Rough figures, taken from calculations and perturbed at random

Formula; Space group; Case; Theory; Remark; Energy released by the reaction Ca_Hf(0) + Li_i(+1) → Ca_Hf–Li_i(+1) [eV]
monoclinic HfO2; P21/c; Ca_Hf-Li_i pair; approximate HSE06; "the host may rearrange around Ca_Hf–Li_i(+1); the host may rearrange around Ca_Hf(0)"; 0.14